Values estimated by a neural network for possibly hypothetical materials (not calculations)

BL P2Te3 (SG #2) was studied in ML-r2SCAN+rVV10 (remark: this method failed a lab check), where its interfacial work of separation equals 0.329 J/m².
Within ML-r2SCAN+rVV10, bilayer Cu2Te5 (remark: this method failed a lab check) is found to have an interfacial work of separation of 0.440 J/m².
bilayer Cu2As4Te3Cl2 was studied in ML-r2SCAN+rVV10 (remark: this method failed a lab check), where its interfacial work of separation equals 0.331 J/m².
Within ML-r2SCAN+rVV10, BL WS2 (SG #160) (remark: this method failed a lab check) is found to have an interfacial work of separation of 0.344 J/m².
Within ML-r2SCAN+rVV10, bilayer NbOAs (remark: this method failed a lab check) is found to have an interfacial work of separation of 0.391 J/m².
Within ML-r2SCAN+rVV10, bilayer SnP (remark: this method failed a lab check) is found to have an interfacial work of separation of 0.364 J/m².
Within ML-r2SCAN+rVV10, bilayer LaBiTe3 (remark: this method failed a lab check) is found to have an interfacial work of separation of 0.282 J/m².
Within ML-r2SCAN+rVV10, bilayer ZrGeTe4 (remark: this method failed a lab check) is found to have an interfacial work of separation of 0.347 J/m².
bilayer Zr3Se2 was studied in ML-r2SCAN+rVV10 (remark: this method failed a lab check), where its interfacial work of separation equals 0.451 J/m².
Within ML-r2SCAN+rVV10, bilayer TlAsS4 (remark: this method failed a lab check) is found to have an interfacial work of separation of 0.267 J/m².
bilayer In2Te3 was studied in ML-r2SCAN+rVV10 (remark: this method failed a lab check), where its interfacial work of separation equals 0.263 J/m².
bilayer Nb2NiS6 was studied in ML-r2SCAN+rVV10 (remark: this method failed a lab check), where its interfacial work of separation equals 0.340 J/m².
Within ML-r2SCAN+rVV10, bilayer BiS2 (remark: this method failed a lab check) is found to have an interfacial work of separation of 0.374 J/m².
bilayer Sc2Se3 was studied in ML-r2SCAN+rVV10 (remark: this method failed a lab check), where its interfacial work of separation equals 0.291 J/m².
Within ML-r2SCAN+rVV10, bilayer Cd(OH)2 (remark: this method failed a lab check) is found to have an interfacial work of separation of 0.549 J/m².
bilayer BiSe was studied in ML-r2SCAN+rVV10 (remark: this method failed a lab check), where its interfacial work of separation equals 0.333 J/m².
Within ML-r2SCAN+rVV10, bilayer Cu3Te2O6Br2 (remark: this method failed a lab check) is found to have an interfacial work of separation of 0.272 J/m².
bilayer AgInP2Se6 was studied in ML-r2SCAN+rVV10 (remark: this method failed a lab check), where its interfacial work of separation equals 0.266 J/m².
bilayer CoTe2 was studied in ML-r2SCAN+rVV10 (remark: this method failed a lab check), where its interfacial work of separation equals 0.786 J/m².
bilayer TaReS4 was studied in ML-r2SCAN+rVV10 (remark: this method failed a lab check), where its interfacial work of separation equals 0.352 J/m².
bilayer Nb3RhSe8 was studied in ML-r2SCAN+rVV10 (remark: this method failed a lab check), where its interfacial work of separation equals 0.356 J/m².
bilayer BaPSe3 was studied in ML-r2SCAN+rVV10 (remark: this method failed a lab check), where its interfacial work of separation equals 0.252 J/m².
Within ML-r2SCAN+rVV10, bilayer MgIn2Se4 (remark: this method failed a lab check) is found to have an interfacial work of separation of 0.256 J/m².
bilayer Zn(OH)2 was studied in ML-r2SCAN+rVV10 (remark: this method failed a lab check), where its interfacial work of separation equals 0.530 J/m².